Q: What does ML-HSE06 + spin-orbit coupling give for Al0.375Ga0.625As/GaAs0.5P0.5 on InP(001) (remark: this method failed a lab check)?
A: The VBO (Al0.375Ga0.625As − GaAs0.5P0.5) is -0.1 eV.

Q: What does an ML model of a dielectric-dependent hybrid + spin-orbit coupling give for a BaZr0.75Ti0.25O3/LaInO3 heterostructure, pseudomorphic on LaScO3(001) (remark: this method failed a lab check)?
A: The CBO (LaInO3 − BaZr0.75Ti0.25O3) is 0.8 eV.

Q: What does ML-r²SCAN+rVV10 with HSE06 band edges give for tetragonal SnO2 (100) contacted by hexagonal MoC (10-10), lattice match 4 (remark: this method failed a lab check)?
A: The electron barrier height is -0.2 eV.

Q: What does ML-r²SCAN give for the (11-1) surface of LaOF (space group P21/c) (from the bulk band edges)?
A: The E_vac − E_VBM is 5.8 eV.

Task: estimate the ML-HSE06+D3 result for tetragonal KAl2SbTe2 (space group P-4m2, no. 115).
Answer: predicted bandgap 1.7 eV

Q: What does ML-r²SCAN give for amorphous Ge21As22Se57 (remark: a learned potential made the glass)?
A: The εs is 10.

Task: estimate the ML-r²SCAN result for the Zr_Rh–Rh_Zr double antisite in triclinic RhZr7O16 (space group P1, no. 1) (charge: 0).
Answer: formation energy of a pair of neighbouring anti-site defects 0.3 eV

Task: estimate the ML-HSE06 + spin-orbit coupling result for an InP/GeSn (6.25% Sn) heterostructure, pseudomorphic on Ge(110) (remark: this method failed a lab check).
Answer: CBO (Ge0.9375Sn0.0625 − InP) 0.0 eV

Q: What does ML-r²SCAN give for the Si_Sr–Sr_Si double antisite in rhombohedral Sr7CaSi8O24 (space group R-3m, no. 166) (charge: 0)?
A: The formation energy of a pair of neighbouring anti-site defects is 6.0 eV.

Q: What does ML-r²SCAN give for alpha-AlAsO4 (remark: without LO-TO splitting)?
A: The highest-frequency Γ mode without LO–TO splitting is 1017 cm-1.

Task: estimate the ML-PBE0 result for monoclinic BiAl(BO3)2 (space group C2, no. 5).
Answer: low-frequency dielectric constant 6.4

Task: estimate the ML-r²SCAN result for an orthorhombic CaPdO3(1 1 0) slab (space group Cmmm, no. 65).
Answer: surface energy 1.3 J m⁻²

Q: What does ML-r²SCAN+rVV10 give for amorphous Si69C31 (at.%, 2.516 g/cm3) (remark: a learned potential made the glass)?
A: The formation energy is 0.3 eV/atom.

Task: estimate the ML-r²SCAN+rVV10 with HSE06 band edges result for Cu_Zn in monoclinic NaZn2Cu3Ge2Te8 (space group C2/c, no. 15) (remark: further charges may be stable).
Answer: acceptor ionization energy (0/−1) 0.0 eV

Q: What does an ML model of a dielectric-dependent hybrid + spin-orbit coupling give for a SrZr0.25Sn0.75O3/SrSnO3 heterostructure, pseudomorphic on PrScO3(001) (remark: this method failed a lab check)?
A: The CBO (SrSnO3 − SrZr0.25Sn0.75O3) is -1.1 eV.

Task: estimate the ML-r²SCAN+rVV10 result for monoclinic MnV2S6 (space group C2/m, no. 12).
Answer: bulk modulus K 40 GPa